Surrogate-model predictions

With estimated r²SCAN+rVV10, we obtain for Pm-3m MgAg(110) on P63/mmc YSF(10-10) (remark: this method failed a lab check: work of separation) a work of separation of 0.5 J/m². With estimated r²SCAN+rVV10, we obtain for orthorhombic Cr3C2 (001)/B2 HoHg (110) a work of separation of 3.2 J/m². Calculations on the Re-terminated rhenium diboride-type ReB2 (0001)–Ru (0001) interface with estimated r²SCAN+rVV10 (remark: this method has passed no lab check, and failed one on pairs that react) yield a work of separation of 5.6 J/m². Calculations on cubic Cs2PbCl6 (110)/cubic BaZrO3 (110) with estimated r²SCAN+rVV10 yield a work of separation of 0.8 J/m². With estimated r²SCAN+rVV10, we obtain for trigonal Sb2Te (0001)/orthorhombic HfSi2 (010) a work of separation of 1.4 J/m². With estimated r²SCAN+rVV10, we obtain for B2 PrHg (111)/tetragonal K2MgH4 (001) (remark: this method failed a lab check: work of separation) a work of separation of 0.5 J/m². With estimated r²SCAN+rVV10, we obtain for monoclinic Ni3Sn4 (001)/trigonal CaI2 (0001) (remark: this method failed a lab check: work of separation) a work of separation of 0.3 J/m². With estimated r²SCAN+rVV10, we obtain for B2 SmRh (100)/orthorhombic CoB (210) a work of separation of 4 J/m². With estimated r²SCAN+rVV10, we obtain for tetragonal Ca3BN3 (110)/rhombohedral KBrO3 (11-20) a work of separation of 0.8 J/m². With estimated r²SCAN+rVV10, we obtain for hexagonal WC (10-10)/trigonal GeO2 (10-10) (remark: this method failed a lab check: work of separation) a work of separation of 2.2 J/m². Calculations on tetragonal Ga2AsP (100) [zincblende (110)]/monoclinic Y2Si2O7 (110) with estimated r²SCAN+rVV10 yield a work of separation of 0.7 J/m². With estimated r²SCAN+rVV10, we obtain for Pm-3m VRh3(100) on R-3m Bi(0001) a work of separation of 2.4 J/m². Calculations on P4/nmm CuMnAs(100) on Fm-3m TiN(100) with estimated r²SCAN+rVV10 yield a work of separation of 1.7 J/m². Calculations on cubic Laves phase NdMg2 (100)/cubic LaRu2 (100) with estimated r²SCAN+rVV10 yield a work of separation of 2.9 J/m². Calculations on cubic BP (110)/tetragonal Bi2O2Se (112) with estimated r²SCAN+rVV10 yield a work of separation of 0.6 J/m². Calculations on tetragonal CrO2 (110)/orthorhombic CoGe2 (110) with estimated r²SCAN+rVV10 yield a work of separation of 2 J/m². With estimated r²SCAN+rVV10, we obtain for tetragonal ThOSe (001)/rhombohedral RbSmSe2 (10-11) a work of separation of 0.3 J/m². With estimated r²SCAN+rVV10, we obtain for tetragonal TaAs (103)/orthorhombic TiSi (110) a work of separation of 2.3 J/m². Calculations on tetragonal TaAs (101)/rhombohedral RbTmS2 (0001) with estimated r²SCAN+rVV10 (remark: this method failed a lab check: work of separation) yield a work of separation of 0.4 J/m². Calculations on hexagonal MgB2 (0001)/cubic LaPd3 (111) with estimated r²SCAN+rVV10 yield a work of separation of 3.1 J/m². With estimated r²SCAN+rVV10, we obtain for tetragonal MnPd (110)/cubic ThN (100) a work of separation of 2.2 J/m². With estimated r²SCAN+rVV10, we obtain for cubic Sc3InN (111)/cubic SrF2 (111) (remark: this method failed a lab check: work of separation) a work of separation of 1.3 J/m². With estimated r²SCAN+rVV10, we obtain for tetragonal Ni3P (101)/orthorhombic CaTi2O4 (010) a work of separation of 2.3 J/m². Calculations on trigonal SiTe2 (01-11)/cubic BaF2 (111) with estimated r²SCAN+rVV10 (remark: this method failed a lab check: work of separation) yield a work of separation of 0.2 J/m². Calculations on cubic Cu3Au (100)/MgCu2-type HfMo2 (110) with estimated r²SCAN+rVV10 yield a work of separation of 4.2 J/m². Calculations on cubic TiRu (111)/hexagonal close-packed Lu (0001) with estimated r²SCAN+rVV10 yield a work of separation of 4.3 J/m². With estimated r²SCAN+rVV10, we obtain for hexagonal ZnO (10-10)/tetragonal Ba2OTe (001) a work of separation of 1.1 J/m². With estimated r²SCAN+rVV10, we obtain for the BaO-terminated cubic perovskite-type BaTiO3 (001)–Ir (111) interface (remark: this method failed a lab check: a work of adhesion's change between two substrates) a work of separation of 1 J/m². With estimated r²SCAN+rVV10, we obtain for tetragonal TiAl (101)/cubic CoSi2 (111) a work of separation of 3.4 J/m². With estimated r²SCAN+rVV10, we obtain for TiAl(101) on CoSi2(111) (fluorite structure) (remark: this method has passed no lab check, and failed one on pairs that react) a work of separation of 3.5 J/m². Calculations on Pm-3m NdZn(111) on R-3m Sb(0001) with estimated r²SCAN+rVV10 yield a work of separation of 1.8 J/m². Calculations on the Ti-terminated aluminium diboride-type TiB2 (0001)–In (101) interface with estimated r²SCAN+rVV10 (remark: this method has passed no lab check, and failed one on pairs that react) yield a work of separation of 3.4 J/m².